Machine-learning estimates, not calculations

Q: What does estimated HSE06 give for Mg on Hf's site next to interstitial Na in monoclinic HfO2 in P21/c (remark: shallow levels aren't counted)?
A: The transition level above valence band (+1/-1) is 0.99 eV.

Task: estimate the ML-predicted HSE06 result for the Ge_Si-V_C complex in 3C-SiC.
Answer: binding energy (positive if they attract) (Fermi level at the valence band's top) 0.43 eV